Estimated by a model fitted to DFT

β-Ga2O3 in C2/m, Mo on Ga's site next to interstitial vanadium (V, which isn't a vacancy) by ML-estimated HSE06 (remark: shallow levels aren't counted) => (+3/+2) charge transition level above the VBM 2.15 eV
HfZrO4 in Pc, complex of a single Hf vacancy and Mn at a site normally held by Hf at nearest-neighbour separation, an ordered alloy by estimated HSE06 (remark: shallow levels aren't counted) => transition level above valence band (-6/-7) 5.32 eV